Estimates from a network trained on simulations for materials that may not exist (not first-principles results):

Calculations on the GeSe monolayer/MoSi2 (110) interface with ML-r2SCAN+rVV10 with HSE06 band edges (remark: this method failed a lab check) yield an electron Schottky barrier of 0.8 eV. With ML-r2SCAN+rVV10 with HSE06 band edges, we obtain for the phosphorene monolayer/Pt3Sn (111) interface (remark: this method failed a lab check) an electron Schottky barrier of 0.4 eV.